Approximate values: calculated results with some random noise added.

We report the approximate DFT (r2SCAN) interface segregation energy with respect to a bulk-like site in GaAs for the Al0.25Ga0.75As/GaAs(001) heterojunction with an interfacial Cu interstitial (areal density 1.56 × 10¹⁴ cm⁻²) as -0.1 eV.
For reference, the approximate hybrid DFT (HSE06) trap level Et − Ev (−3/−1) for the C-As pair (C(O)–As(Si)) in quartz (silicon(IV) oxide) (P3_221, trigonal) (remark: As_Si–C_O(-3) has rearranged away from the named sites; the host may rearrange around As_Si–C_O(-3); As_Si–C_O(-3) may not be converged; As_Si–C_O can rearrange into a lower defect) is 6.9 eV.
When S substituting for As or P at the In0.5Ga0.5P/GaAs(001) interface (areal density 0.78 × 10¹⁴ cm⁻²) is treated with approximate DFT (r2SCAN), the interface segregation energy with respect to a bulk-like site in In0.5Ga0.5P is about 0.0 eV.
Evaluating the conduction-band offset (Zn0.9375Mg0.0625S0.3125Se0.6875 minus Zn0.9375Cd0.0625S) for Zn0.9375Cd0.0625S/Zn0.9375Mg0.0625S0.3125Se0.6875 on ZnS0.9375Te0.0625(001) with approximate HSE06 + SOC gives about 0.05 eV.
